Estimates for ideal, clean interfaces

{"formula": "P6222 TaGe2(10-10) on Pm-3m NiAl(110)", "xc": "surrogate r2SCAN+rVV10", "ideal work of separation [J m-2]": 3}
{"formula": "cubic Pd16S7(110) grown on L12 TmIn3(110)", "xc": "surrogate r2SCAN+rVV10", "ideal work of separation [J m-2]": 3.2}
{"formula": "orthorhombic Y3Ge4(001) grown on cubic Ge(111)", "xc": "surrogate r2SCAN+rVV10", "remark": "this method failed a lab check: work of separation", "ideal work of separation [J m-2]": 1.8}
{"formula": "hexagonal TaB2(0001) grown on tetragonal Cu2CdSiTe4(103)", "xc": "surrogate r2SCAN+rVV10", "remark": "this method failed a lab check: work of separation", "ideal work of separation [J m-2]": 2.8}
{"formula": "cubic SrMg(111) grown on cubic YIr2(111)", "xc": "surrogate r2SCAN+rVV10", "ideal work of separation [J m-2]": 2.9}
{"formula": "I4/mcm Mo5Si3(101) on Fd-3m YIr2(111)", "xc": "surrogate r2SCAN+rVV10", "ideal work of separation [J m-2]": 4.3}
{"formula": "hexagonal ScB2(0001) grown on cubic Ir(110)", "xc": "surrogate r2SCAN+rVV10", "ideal work of separation [J m-2]": 5.8}
{"formula": "β-ZrMo2O8(001) grown on cubic SrF2(110)", "xc": "surrogate r2SCAN+rVV10", "ideal work of separation [J m-2]": 0.8}
{"formula": "tetragonal TaRu(110) grown on C49 HfGe2(010)", "xc": "surrogate r2SCAN+rVV10", "ideal work of separation [J m-2]": 3.8}
{"formula": "cubic LuRh2(100) grown on hexagonal Hf(0001)", "xc": "surrogate r2SCAN+rVV10", "ideal work of separation [J m-2]": 4.6}
{"formula": "fluorite-type PtIn2(111) grown on body-centered cubic W(110)", "xc": "surrogate r2SCAN+rVV10", "ideal work of separation [J m-2]": 2.8}
{"formula": "Pm-3m RuAl(110) on I-42d CuInSe2(101)", "xc": "surrogate r2SCAN+rVV10", "remark": "this method failed a lab check: work of separation", "ideal work of separation [J m-2]": 1.7}
{"formula": "cubic Ge(110) grown on monoclinic Bi2In4S9(001)", "xc": "surrogate r2SCAN+rVV10", "ideal work of separation [J m-2]": 1.2}
{"formula": "rhombohedral perovskite LaCuO3(01-12) grown on chalcopyrite CaGeN2(001)", "xc": "surrogate r2SCAN+rVV10", "remark": "this method failed a lab check: work of separation", "ideal work of separation [J m-2]": 3.5}
{"formula": "orthorhombic Y3Ge5(010) grown on hexagonal NbB2(0001)", "xc": "surrogate r2SCAN+rVV10", "ideal work of separation [J m-2]": 3.4}
{"formula": "1T-PtTe2(0001) grown on γ-Ca2GeO4(101)", "xc": "surrogate r2SCAN+rVV10", "remark": "this method failed a lab check: work of separation", "ideal work of separation [J m-2]": 0.4}